Estimates from a network trained on simulations for known or invented materials (not simulated directly):

With ML-r²SCAN, we obtain for tellurium in rhodium at 500 K a free energy of grain boundary segregation of -0.94 eV.
Calculations on strontium in copper at 750 K with ML-r²SCAN yield a free energy of grain boundary segregation of -1.94 eV.
With ML-r²SCAN, we obtain for carbon in cobalt at 500 K a free energy of grain boundary segregation of -0.68 eV.
With ML-r²SCAN, we obtain for ruthenium in rhodium at 450 K a free energy of grain boundary segregation of -0.11 eV.
Calculations on oxygen in silver at 700 K with ML-r²SCAN yield a free energy of grain boundary segregation of -0.34 eV.
Calculations on Sn in hcp Co at 750 K with ML-r²SCAN yield a free energy of grain boundary segregation of -0.56 eV.
Calculations on N in Ni at 400 K with ML-r²SCAN yield a free energy of grain boundary segregation of -0.93 eV.
With ML-r²SCAN, we obtain for F in Cu at 700 K a free energy of grain boundary segregation of -0.92 eV.
With ML-r²SCAN, we obtain for Tl in Au at 700 K a free energy of grain boundary segregation of -0.37 eV.
With ML-r²SCAN, we obtain for lanthanum in silver at 600 K a free energy of grain boundary segregation of -0.93 eV.
With ML-r²SCAN, we obtain for selenium in nickel at 800 K a free energy of grain boundary segregation of -0.88 eV.
Calculations on titanium in nickel at 550 K with ML-r²SCAN yield a free energy of grain boundary segregation of -0.41 eV.